| Formula | Symmetry | System | Theory | E_vac − E_VBM [eV] |
|---|---|---|---|---|
| BSbO3 | P21 | (100) surface | ML-r²SCAN+rVV10 | 6.43 |
| (10-13)-oriented MoTeSe surface | P-3m1 | - | ML-r²SCAN+D4 | 5.02 |
| Ca3Be15GeN13 | P-62m | (11-21) surface | ML-r²SCAN | 3.18 |
| Ag2MgSnTe4 | I-42m | (001) surface | ML-r²SCAN+rVV10 | 5.22 |
| (2 3 1)-oriented BaAl2Te4 surface | I4/m | - | ML-r²SCAN+rVV10 | 5.46 |
| (1 1 0)-oriented MgAl2SnN4 surface | Pmn2_1 | - | ML-r²SCAN | 5.21 |
| (0 1 0)-oriented MnSnBr4 surface | Pnna | - | ML-r²SCAN | 6.34 |
| (1 1 -1)-oriented CaMoSbO6 surface | C2/c | - | ML-r²SCAN | 5.63 |
| Ca3(AsO4)2 | R-3m | (0001) surface | ML-r²SCAN | 5.16 |
| BeI2 (beryllium iodide) | P2_13 | (1 1 0) surface plane | ML-r²SCAN | 6.66 |
| (02-21)-oriented YBiAl2O6 surface | R3 | - | ML-r²SCAN+rVV10 | 5.82 |
| (0 0 1)-oriented Ra2CaIn2O6 surface | I4/mmm | - | ML-r²SCAN | 4.01 |
| (21-34)-oriented Na3Bi2V3O12 surface | R-3 | - | ML-r²SCAN | 6.08 |
| (1 0 0)-oriented Na3Cd2Cl7 surface | Cmc2_1 | - | ML-r²SCAN | 7.30 |
| (10-11)-oriented ZnInPTe surface | R3m | - | ML-r²SCAN | 5.34 |
| (1 1 0)-oriented GaBiWO5 surface | P-1 | - | ML-r²SCAN | 4.55 |